interface between Cu3Au(111) and C(111) (diamond structure)
functional: ML-r2SCAN+rVV10 with HSE06 band edges
ΦBn: 3.81 eV

interface between TiN(001) and YTaO4(−111) (M′-fergusonite structure)
functional: ML-r2SCAN+rVV10 with HSE06 band edges
ΦBn: 1.08 eV

Ru(0001) on CaF2(111) (fluorite structure)
functional: ML-r2SCAN+rVV10 with HSE06 band edges
ΦBn: 3.82 eV

Au(001) on BaO(001) (rock salt structure)
functional: ML-r2SCAN+rVV10 with HSE06 band edges
ΦBn: 2.30 eV